Estimated by a model fitted to DFT

ML-estimated r²SCAN+rVV10 predicts that As(0001)/AlP(111)B (remark: this method failed a lab check: work of separation) has a work of separation of 0.4 J/m².